# Approximate values from a learned model for real and hypothetical materials (not first-principles results)

Within an ML model of a dielectric-dependent hybrid+SOC, Ba0.5Pb0.5TiO3/SrSnO3 on KSbO3(001) (remark: this method failed a lab check) is found to have a hole barrier from the first layer into the second of 1.63 eV.